Approximate values from a learned model for possibly hypothetical materials (not simulated directly).

Mg3Rh5 [Pnna] by ML-r2SCAN, quasi-harmonic to first order → α_V/3 at room temperature (r2SCAN) 11.0 ×10⁻⁶ K⁻¹
Li2Sc3Ga3Ag6Bi2O16 [P-1] by ML-hybrid DFT (HSE06) → optical dielectric constant 4.92
MoO2 [P63/mmc], H_i by ML-hybrid DFT (HSE06) (remark: further charges may be stable) → (0/+1) donor level above the valence band 1.30 eV
melt-quenched amorphous Sb36As16Te48 by an ML model of a learned potential → mass density 5.92 g/cm3
double perovskite La2MgGeO6, Ga_Ge by ML-r2SCAN with HSE06 band edges (remark: further charges may be stable) → (-1/0) acceptor level above the valence band 0.88 eV
Sr2TiO4(001) (K2NiF4 type)/RuAl(110) interface by ML-r2SCAN+rVV10 with HSE06 band edges → electron Schottky barrier 0.45 eV
K2Th2Se5 [Cmc21], Al on Th's site by ML-hybrid DFT (HSE06) (remark: further charges may be stable) → (0/+1) donor level above the valence band 0.68 eV
4H-SiC(000-1) covered by ZrNi3 by ML-DFT (r2SCAN) → interface energy 1.32 J m⁻²